Machine-learning estimates, not calculations

With surrogate r²SCAN+rVV10, we obtain for I4/m Ti5Se4(100) on Pnma Sr3SiO(100) (remark: this method failed a lab check: work of separation) a work of separation of 0.6 J/m^2.
Calculations on a ScAl3N4(010) [Cm] [wurtzite (11-20)]/osmium diphosphide (010) [Pnnm] junction with surrogate r²SCAN+rVV10 yield a work of separation of 2.2 J/m^2.
Calculations on a V3S(110) [I-42m]/lanthanum aluminate (10-14) [R-3c] junction with surrogate r²SCAN+rVV10 (remark: this method failed a lab check: work of separation) yield a work of separation of 1.8 J/m^2.
Calculations on an yttrium monoselenide (100) [Fm-3m]/BaPdS2(010) [Cmcm] junction with surrogate r²SCAN+rVV10 (remark: this method failed a lab check: work of separation) yield a work of separation of 0.9 J/m^2.
With surrogate r²SCAN+rVV10, we obtain for a Ta2Ni(110) [I4/mcm]/beryllium(10-10) [P6_3/mmc] junction a work of separation of 4.5 J/m^2.
Calculations on P-6m2 WN(0001) on Fm-3m TiN(100) with surrogate r²SCAN+rVV10 yield a work of separation of 3.2 J/m^2.
With surrogate r²SCAN+rVV10, we obtain for a strontium metaantimonate (11-20) [P-31m]/Ge4As2Te7(0001) [R-3m] junction a work of separation of 0.4 J/m^2.
With surrogate r²SCAN+rVV10, we obtain for a LaGa2(0001) [P6/mmm]/hafnium digermanide (021) [Cmcm] junction a work of separation of 2.5 J/m^2.
Calculations on a LiZn(110) [Fd-3m]/BaNb4O6(001) [P4/mmm] junction with surrogate r²SCAN+rVV10 yield a work of separation of 1.5 J/m^2.
Calculations on P-3m1 SrMg2Bi2(0001) on I4mm BaSrTi2O6(110) [perovskite (100)] with surrogate r²SCAN+rVV10 yield a work of separation of 1.4 J/m^2.
With surrogate r²SCAN+rVV10, we obtain for a hafnium oxide (100) [P4_2/nmc]/Ge2As2Te5(0001) [P-3m1] junction a work of separation of 0.5 J/m^2.
With surrogate r²SCAN+rVV10, we obtain for a KSmS2(0001) [R-3m]/lithium sulfide (111) [Fm-3m] junction a work of separation of 0.4 J/m^2.
With surrogate r²SCAN+rVV10, we obtain for the Cu3Au(111)–barium oxide (001) (rock salt type) interface (remark: this method failed a lab check: a work of adhesion's change between two substrates) a work of separation of 0.8 J/m^2.
Calculations on a Pt2Ge3(100) [Pnma]/copper(110) [Fm-3m] junction with surrogate r²SCAN+rVV10 yield a work of separation of 2.9 J/m^2.
With surrogate r²SCAN+rVV10, we obtain for a HfRu(110) [Pm-3m]/zirconium dodecaboride (111) [Fm-3m] junction a work of separation of 5.3 J/m^2.
With surrogate r²SCAN+rVV10, we obtain for a hafnium(0001) [P6_3/mmc]/zinc telluride (111)B [F-43m] junction (remark: this method failed a lab check: work of separation) a work of separation of 2.1 J/m^2.
Calculations on a Mo3B2(110) [P4/mbm]/YPt2(110) [Fd-3m] junction with surrogate r²SCAN+rVV10 yield a work of separation of 4.2 J/m^2.
With surrogate r²SCAN+rVV10, we obtain for a ScRh3(100) [Pm-3m]/HoAuSn(110) [F-43m] junction (remark: this method failed a lab check: work of separation) a work of separation of 3.7 J/m^2.
Calculations on a ruthenium(10-11) [P6_3/mmc]/zinc selenide (110) [F-43m] junction with surrogate r²SCAN+rVV10 (remark: this method failed a lab check: work of separation) yield a work of separation of 2.1 J/m^2.
With surrogate r²SCAN+rVV10, we obtain for R-3m Ba2PCl(0001) on P21 Te2O5(100) a work of separation of 1.2 J/m^2.
Calculations on Fm-3m AgBr(100) on R-3m Ba3Nb2O8(01-12) with surrogate r²SCAN+rVV10 yield a work of separation of 0.6 J/m^2.
With surrogate r²SCAN+rVV10, we obtain for P63/mmc WB2(10-12) on R-3m MoB2(10-14) a work of separation of 4.7 J/m^2.
Calculations on an Ag2GeS3(010) [Cmc2_1]/osmium diantimonide (010) [Pnnm] junction with surrogate r²SCAN+rVV10 yield a work of separation of 0.9 J/m^2.
Calculations on the lithium(110)–magnesium oxide (110) (rock salt type) interface with surrogate r²SCAN+rVV10 (remark: this method failed a lab check: a work of adhesion's change between two substrates) yield a work of separation of 1.9 J/m^2.
Calculations on a molybdenum monocarbide (10-10) [P-6m2]/InPS4(100) [I-4] junction with surrogate r²SCAN+rVV10 (remark: this method failed a lab check: work of separation) yield a work of separation of 1.3 J/m^2.
Calculations on a dinickel silicide (101) [Pnma]/boron nitride (110) [F-43m] junction with surrogate r²SCAN+rVV10 (remark: this method failed a lab check: work of separation) yield a work of separation of 1.7 J/m^2.
Calculations on an yttrium monoselenide (100) [Fm-3m]/magnesium aluminate (100) [Fd-3m] junction with surrogate r²SCAN+rVV10 (remark: this method failed a lab check: work of separation) yield a work of separation of 1.9 J/m^2.
With surrogate r²SCAN+rVV10, we obtain for a LaMg3(111) [Fm-3m]/sodium sulfide (110) [Fm-3m] junction (remark: this method failed a lab check: work of separation) a work of separation of 0.9 J/m^2.
With surrogate r²SCAN+rVV10, we obtain for a hafnium diselenide (0001) [P-3m1]/NaRhO2(0001) [R-3m] junction a work of separation of 0.8 J/m^2.
With surrogate r²SCAN+rVV10, we obtain for a LaCu2(10-11) [P6/mmm]/dicalcium silicate (100) [Pnma] junction (remark: this method failed a lab check: work of separation) a work of separation of 1.1 J/m^2.
With surrogate r²SCAN+rVV10, we obtain for a thallium indium diselenide (110) [I4/mcm]/calcium sulfide (100) [Fm-3m] junction a work of separation of 0.5 J/m^2.
With surrogate r²SCAN+rVV10, we obtain for R-3m BaTiF6(01-12) on Cmc21 K2Se3(010) a work of separation of 0.5 J/m^2.